Machine-learning estimates, not calculations

ML-predicted r²SCAN+rVV10 gives Li(100) (Im-3m) deposited on BeSe(100) (F-43m) (remark: this method failed a lab check: work of separation) a work of separation of 1.1 J/m².
ML-predicted r²SCAN+rVV10 gives Ti(0001) (P6_3/mmc) deposited on TiO(001) (C2/m) a work of separation of 3.58 J/m².
ML-predicted r²SCAN+rVV10 gives P2/c Lu2WO6(001) on P-4m2 CdZnTe2(112) [zincblende (110)] a work of separation of 0.54 J/m².
ML-predicted r²SCAN+rVV10 predicts that P63/mmc MnSb(10-11) on I-42d MgGeAs2(110) (remark: this method failed a lab check: work of separation) has a work of separation of 1.19 J/m².
ML-predicted r²SCAN+rVV10 predicts that P4/mmm MnAl(001) on Fm-3m HfN(100) has a work of separation of 2.72 J/m².
ML-predicted r²SCAN+rVV10 gives Pca21 HfO2(110) on Fm-3m KI(100) a work of separation of 0.79 J/m².
ML-predicted r²SCAN+rVV10 gives P42/mnm MoO2(101) on I-42d SiO2(101) (remark: this method failed a lab check: work of separation) a work of separation of 2.79 J/m².
ML-predicted r²SCAN+rVV10 gives Cmc21 Cs2Se3(110) on P-3m1 SrMg2Sb2(0001) a work of separation of 0.37 J/m².
ML-predicted r²SCAN+rVV10 gives VRh3(100) (Pm-3m) deposited on NaMgF3(010) (Pnma) (remark: this method failed a lab check: work of separation) a work of separation of 0.95 J/m².
ML-predicted r²SCAN+rVV10 gives LaScO3(111) (Pnma) deposited on ZnV2O6(201) (C2/m) a work of separation of 1.86 J/m².
ML-predicted r²SCAN+rVV10 predicts that SrHg(111) (Pm-3m) deposited on Sc2O2S(0001) (P6_3/mmc) (remark: this method failed a lab check: work of separation) has a work of separation of 0.74 J/m².
ML-predicted r²SCAN+rVV10 gives ErAs(100) (Fm-3m) deposited on Sr3Sn2O7(100) (Cmcm) (remark: this method failed a lab check: work of separation) a work of separation of 1.38 J/m².